Estimated by a model fitted to DFT

## Ta3Al2C(110) covered by YZn(110)
estimated r2SCAN+rVV10 results
work of separation: 3.3 J/m²

## BaGeO3(001) covered by Er(10-11)
estimated r2SCAN+rVV10 results
remark: this method failed a lab check: work of separation
work of separation: 1.5 J/m²

## PdCu3(100) covered by MgAg(100)
estimated r2SCAN+rVV10 results
work of separation: 2.7 J/m²

## Ni2Si(100) covered by ErMg(110)
estimated r2SCAN+rVV10 results
work of separation: 3.7 J/m²

## P6/mmm YCu5(0001) on Pmc21 ScAlN2(010) [wurtzite (10-10)]
estimated r2SCAN+rVV10 results
remark: this method failed a lab check: work of separation
work of separation: 2.2 J/m²

## TaB(111) covered by V(110)
estimated r2SCAN+rVV10 results
work of separation: 5.3 J/m²

## FePt(101) covered by CrB(111)
estimated r2SCAN+rVV10 results
work of separation: 3.9 J/m²

## Pnnm CrB4(101) on R-3m LiPb(10-11)
estimated r2SCAN+rVV10 results
work of separation: 1.7 J/m²

## Mo(110)/Pt-terminated delafossite-structured PtCoO2(0001) interface
estimated r2SCAN+rVV10 results
remark: this method has passed no lab check, and failed one on pairs that react
work of separation: 6.6 J/m²

## BaTe2(112) covered by Ti9Se2(010)
estimated r2SCAN+rVV10 results
remark: this method failed a lab check: work of separation
work of separation: 1.8 J/m²

## Hf3Si2(111) covered by Co2MnGa(100)
estimated r2SCAN+rVV10 results
work of separation: 4.3 J/m²

## RuSb2(110) covered by CdTe(100)
estimated r2SCAN+rVV10 results
work of separation: 0.5 J/m²

## KAuO2(001) covered by Pd(111)
estimated r2SCAN+rVV10 results
remark: this method failed a lab check: work of separation
work of separation: 0.5 J/m²

## Fm-3m Pd(100) on Fm-3m RbH(110)
estimated r2SCAN+rVV10 results
remark: this method failed a lab check: work of separation
work of separation: 1.7 J/m²

## VIr3(100) covered by Tc(10-10)
estimated r2SCAN+rVV10 results
work of separation: 6.1 J/m²

## Pm-3m RbMnF3(100) on P63/mmc MoTe2(0001)
estimated r2SCAN+rVV10 results
work of separation: 0.3 J/m²